## interface of In$_{0.9375}$Ga$_{0.0625}$As$_{0.125}$P$_{0.875}$ with CdS$_{0.8125}$Te$_{0.1875}$, pseudomorphic on GaAs(001)
ML-HSE06+SOC results
remark: this method failed a lab check
ΔE$_{c}$ (CdS$_{0.8125}$Te$_{0.1875}$ relative to In$_{0.9375}$Ga$_{0.0625}$As$_{0.125}$P$_{0.875}$): -0.3 eV

## interface of Al$_{0.125}$Ga$_{0.875}$As$_{0.8125}$P$_{0.1875}$ with Al$_{0.75}$Ga$_{0.25}$As, pseudomorphic on GaAs(110)
ML-HSE06+SOC results
remark: this method failed a lab check
ΔE$_{c}$ (Al$_{0.75}$Ga$_{0.25}$As relative to Al$_{0.125}$Ga$_{0.875}$As$_{0.8125}$P$_{0.1875}$): 0.1 eV

## interface of Si$_{0.90625}$Sn$_{0.09375}$ with In$_{0.25}$Al$_{0.75}$As, pseudomorphic on Si(001)
ML-HSE06+SOC results
remark: this method failed a lab check
ΔE$_{c}$ (In$_{0.25}$Al$_{0.75}$As relative to Si$_{0.90625}$Sn$_{0.09375}$): 0.3 eV

## interface of In$_{0.125}$Al$_{0.4375}$Ga$_{0.4375}$N with Al$_{0.875}$Ga$_{0.125}$N, pseudomorphic on Al$_{0.54}$Ga$_{0.46}$N(10$\bar{1}$0)
ML-HSE06+SOC results
remark: this method failed a lab check
ΔE$_{c}$ (Al$_{0.875}$Ga$_{0.125}$N relative to In$_{0.125}$Al$_{0.4375}$Ga$_{0.4375}$N): 1.0 eV

## interface of In$_{0.5625}$Ga$_{0.4375}$As$_{0.25}$Sb$_{0.75}$ with Al$_{0.25}$Ga$_{0.75}$As$_{0.0625}$Sb$_{0.9375}$, pseudomorphic on GaSb(001)
ML-HSE06+SOC results
remark: this method failed a lab check
ΔE$_{c}$ (Al$_{0.25}$Ga$_{0.75}$As$_{0.0625}$Sb$_{0.9375}$ relative to In$_{0.5625}$Ga$_{0.4375}$As$_{0.25}$Sb$_{0.75}$): 0.5 eV

## interface of AlAs$_{0.625}$Sb$_{0.375}$ with Al$_{0.875}$Ga$_{0.125}$As$_{0.1875}$Sb$_{0.8125}$, pseudomorphic on InAs(110)
ML-HSE06+SOC results
remark: this method failed a lab check
ΔE$_{c}$ (Al$_{0.875}$Ga$_{0.125}$As$_{0.1875}$Sb$_{0.8125}$ relative to AlAs$_{0.625}$Sb$_{0.375}$): 0.3 eV

## interface of Zn$_{0.375}$Cd$_{0.625}$S with In$_{0.1875}$Al$_{0.8125}$P, pseudomorphic on ZnS$_{0.75}$Te$_{0.25}$(001)
ML-HSE06+SOC results
remark: this method failed a lab check
ΔE$_{c}$ (In$_{0.1875}$Al$_{0.8125}$P relative to Zn$_{0.375}$Cd$_{0.625}$S): 0.4 eV

## In0.3125Al0.6875As0.6875Sb0.3125/In0.0625Ga0.9375As0.125Sb0.875 on InAs(001)
ML-HSE06+SOC results
remark: this method failed a lab check
ΔE$_{c}$ (In$_{0.0625}$Ga$_{0.9375}$As$_{0.125}$Sb$_{0.875}$ relative to In$_{0.3125}$Al$_{0.6875}$As$_{0.6875}$Sb$_{0.3125}$): -0.2 eV